crystal & symmetry & method & result \\
\hline
Mn2AsCr3Se8 & R-3m & ML-r²SCAN, quasi-harmonic to first order & mean linear thermal expansion coefficient at room temperature from r2SCAN 9 ppm/K \\
schiavinatoite (NbBO$_{4}$) & - & ML-r²SCAN, quasi-harmonic to first order & mean linear thermal expansion coefficient at room temperature from r2SCAN 4 ppm/K \\
Ti$_{6}$Nb$_{7}$Al$_{8}$N$_{2}$ & #221 & ML-r2SCAN & direction-averaged coefficient of linear thermal expansion (CLTE) at room temperature 7 ppm/K \\
F6La2O2PbSr & P4mm & ML-r²SCAN, quasi-harmonic to first order & mean linear thermal expansion coefficient at room temperature from r2SCAN 16 ppm/K \\
MgBi$_{2}$O$_{4}$ & #62 & ML-r2SCAN & direction-averaged coefficient of linear thermal expansion (CLTE) at room temperature 11 ppm/K \\
Hf$_{4}$P$_{6}$N$_{12}$Te & #15 & ML-r²SCAN, quasi-harmonic to first order & mean linear thermal expansion coefficient at room temperature from r2SCAN 4 ppm/K \\
ZrOsP & #189 & ML-r²SCAN, quasi-harmonic to first order & mean linear thermal expansion coefficient at room temperature from r2SCAN 8 ppm/K \\
Fr$_{3}$Cs$_{3}$Sn$_{2}$Te$_{6}$ & #44 & ML-r²SCAN, quasi-harmonic to first order & mean linear thermal expansion coefficient at room temperature from r2SCAN 28 ppm/K \\
Nb$_{2}$Ga & #140 & ML-r2SCAN & direction-averaged coefficient of linear thermal expansion (CLTE) at room temperature 7 ppm/K \\
SnPd4O6 & P4/mmm & ML-r2SCAN & direction-averaged coefficient of linear thermal expansion (CLTE) at room temperature 5 ppm/K \\
ZrTiMoSe$_{5}$S & #4 & ML-r²SCAN+rVV10 & direction-averaged coefficient of linear thermal expansion (CLTE) at room temperature 11 ppm/K \\
HfZrInB & #10 & ML-r2SCAN & direction-averaged coefficient of linear thermal expansion (CLTE) at room temperature 8 ppm/K \\
Co$_{2}$Ni$_{6}$Ir & #12 & ML-r2SCAN & direction-averaged coefficient of linear thermal expansion (CLTE) at room temperature 11 ppm/K \\
Ta2Ga & P-31m & ML-r2SCAN & direction-averaged coefficient of linear thermal expansion (CLTE) at room temperature 7 ppm/K \\
Ba$_{2}$CoAs$_{2}$ & #72 & ML-r²SCAN, quasi-harmonic to first order & mean linear thermal expansion coefficient at room temperature from r2SCAN 15 ppm/K \\
barium orthogermanate & #31 & ML-r2SCAN & direction-averaged coefficient of linear thermal expansion (CLTE) at room temperature 14 ppm/K \\